Predictions of a model fitted to DFT.

When NaSbO3/LaSc0.25Lu0.75O3 on SrGeO3(001) is calculated with an ML model of a dielectric-dependent hybrid + spin-orbit coupling (remark: this method failed a lab check), the hole barrier from the first layer into the second is -1.5 eV. When Mg3Bi6SbAu2 [Cmcm] is calculated with ML-DFT-r2SCAN, the bulk modulus is 51 GPa. When RaLuInO4 [Pca21] is calculated with ML-DFT-HSE06, the static dielectric constant is 17. We ran ML-DFT-HSE06 on PbO [Pca2<sub>1</sub>] and found that its electronic permittivity is 6.0. We ran ML-DFT-r2SCAN on AuRhSn [Pnma] and found that its estimated band gap is 0.0 eV. When Ga<sub>2</sub>U<sub>2</sub>BaP<sub>2</sub>O<sub>13</sub> [C2] is calculated with ML-r2SCAN+U+rVV10, the shear modulus is 39 GPa. When Co(0001) on SiC(110) (zinc blende structure) is calculated with ML-r2SCAN+rVV10 (remark: this method failed a lab check), the work of separation is 3.5 J/m². We ran ML-DFT-r2SCAN on V<sub>2</sub>Nb<sub>9</sub>Mn<sub>2</sub>Ta [R-3m] and found that its plasma frequency is 3.4 eV. We ran ML-DFT-r2SCAN on the TiCuNaSe<sub>3</sub>(102) surface [P2<sub>1</sub>/m] and found that its surface energy is 0.3 J/m². We ran ML-DFT-r2SCAN on a dilute Si solute in Sn [I41/amd] and found that its heat of solution from its element is 0.9 eV. We ran ML-r2SCAN+U on AuO<sub>5</sub>P [C2/c] and found that its bulk modulus is 37 GPa. We ran ML-RPBE on the Pb<sub>3</sub>Ti<sub>7</sub>Li<sub>2</sub>O<sub>18</sub>(21-1) surface [P-1] and found that its adsorption energy of N by RPBE is 2.2 eV. We ran ML-DFT-r2SCAN on Zn<sub>3</sub>Mn on an a-HfSiO<sub>4</sub> substrate (remark: a learned potential made the glass) and found that its unrelaxed work of separation is 0.4 J/m². When Ag(111) on Ta<sub>2</sub>C(01−12) is calculated with ML-r2SCAN+rVV10 (remark: this method failed a lab check), the work of separation is 2.6 J/m². When Al<sub>4</sub>GaSb<sub>5</sub> [R3m] (temperature: 300) is calculated with ML-r2SCAN+rVV10, the mean lattice thermal conductivity with one isotope of each element at 300 K by the Boltzmann equation in r2SCAN is 41 W/(m K). When Y<sub>2</sub>GeMoO<sub>8</sub> [I-4] is calculated with ML-DFT-HSE06, the estimated band gap is 3.8 eV. We ran ML-DFT-r2SCAN on an isolated Ti solute atom in Rh [P6<sub>3</sub>/mmc] and found that its heat of solution from its element is -2.7 eV. We ran ML-r2SCAN+rVV10 on CaNa<sub>2</sub>Te<sub>2</sub> [Ibam] and found that its hole mass is 1.1 m_e. We ran ML-HSE06 with spin-orbit coupling where it matters, averaged at 300 K, over all directions on CuGeAsO [Pca2<sub>1</sub>] (carriers: holes) and found that its mean hole mass in HSE06 is 0.5 mₑ. We ran ML-r2SCAN+rVV10 with HSE06 band edges on Pm-3m LaSn<sub>3</sub>(110) deposited on Pm-3m CsBr(110) (remark: this method failed a lab check) and found that its electron barrier is 1.6 eV. When Mg on Cu's site in Cu2InAlS4 [I-4] is calculated with ML-r2SCAN with HSE06 band edges (remark: further charges may be stable), the transition level above valence band (+1/0) is 2.0 eV. When amorphous aluminum barium silicon oxynitride (Al<sub>0.37</sub>Ba<sub>0.32</sub>Si<sub>0.31</sub>O<sub>1.069</sub>N<sub>0.284</sub>) is calculated with ML-r2SCAN with HSE06's shift (remark: a learned potential made the glass; this method failed a lab check), the estimated Tauc gap is 4.6 eV. We ran ML-HSE06 + spin-orbit coupling on the junction between Zn<sub>0.0625</sub>Mg<sub>0.9375</sub>S<sub>0.6875</sub>Se<sub>0.3125</sub> and Al<sub>0.3125</sub>Ga<sub>0.6875</sub>As grown on GaAs(001) (remark: this method failed a lab check) and found that its hole barrier from the first layer into the second is -2.0 eV. When the (110) surface of YNGa2 [Cmcm] is calculated with ML-RPBE, the adsorption energy of S by RPBE is -1.6 eV. When GeSn<sub>2</sub>O<sub>6</sub> [Cc] is calculated with ML-r2SCANh (remark: without LO-TO splitting), the highest zone-center phonon is 862 cm⁻¹. When InAl<sub>3</sub>Nb<sub>8</sub>Li<sub>4</sub>Cs<sub>8</sub> [Ibam] is calculated with ML-r2SCAN+rVV10, the formation energy is 0.1 eV per atom. We ran ML-RPBE on the Pd<sub>2</sub>HfY(01-12) surface [R-3m] and found that its adsorption energy of C by RPBE is 1.9 eV. When a Fe atom occupying a Ca lattice site in Ca<sub>2</sub>SiO<sub>4</sub> [I4/mmm] is calculated with ML-r2SCAN with HSE06 band edges (remark: further charges may be stable), the transition level above valence band (+1/0) is 2.3 eV. We ran ML-r2SCAN+rVV10 on Ag<sub>3</sub>GaAl<sub>2</sub>Be<sub>2</sub>Ca<sub>4</sub>S<sub>12</sub> [P-1] and found that its bulk modulus is 61 GPa. When Mo(110) on CaSnO<sub>3</sub>(001) is calculated with ML-r2SCAN+rVV10 with HSE06 band edges, the electron barrier is 0.2 eV. When the In<sub>2</sub>IrSr<sub>6</sub>(001) surface [P2<sub>1</sub>/c] is calculated with ML-DFT-r2SCAN, the work function is 2.7 eV. When NbSbO<sub>4</sub> [I4<sub>1</sub>/amd] is calculated with ML-DFT-r2SCAN, the electronic permittivity by r2SCAN is 6.5.